Estimates, from a fitted model

ML-estimated E_g [eV]
BaGa0.3Al0.7SiH | 0.68
TaRb$_3$S$_4$ | 3.35
Al$_{0.11}$Ga$_{0.89}$N | 3.58
KGd$_{0.18}$Lu$_{0.82}$W$_2$O$_8$ (space group C2/c) | 4.52
Ho$_{0.7}$Pr$_{0.3}$AsO$_4$ | 5.32
SeI4 | 1.20
PtK$_2$Se$_2$ (space group Immm) | 1.55
Sn$_4$CaLa$_4$O$_{15}$ | 4.57
ZnAg2GeSe4 | 1.61
Sc$_{0.96}$V$_{0.04}$N$_{0.83}$O$_{0.15}$ (space group Fm$\bar{3}$m) | 1.37
Ba3ZnN2O | 1.37
Pb$_4$La$_2$SO$_{10}$ | 3.34
Zn0.84Mn0.16Ga2Se4 | 2.41
Mg$_2$Ge$_{0.77}$Si$_{0.23}$ | 0.70
Sn0.5In0.5Te | 0.41
Cr$_6$Zn$_3$Na$_2$S$_{13}$ | 1.53
InCoBO$_4$ | 3.05
AlAsSO$_7$ | 5.83
VScMg$_2$N$_4$ | 2.41
In$_{1.81}$Ga$_{0.19}$HgSe$_4$ | 1.44
In$_2$Se$_{2.8}$Te$_{0.2}$ | 1.59
SnGa$_2$Te$_3$ | 0.68
Na3SbS3Se | 2.52
CuAl$_{0.08}$Ga$_{0.92}$Te$_2$ (space group I$\bar{4}$2d) | 1.34
Fe0.1Ni0.9O (space group R-3m) | 3.69
CaSbNO$_2$ | 2.77
PbS$_3$Si | 2.63
RuAsS$_{0.5}$Se$_{0.5}$ | 1.03
GeAu$_2$O$_3$F$_2$ (space group P31m) | 1.98
EuZn₃P₃ | 1.12
I2O7 | 3.11
GaY$_4$SbSe$_9$ | 1.44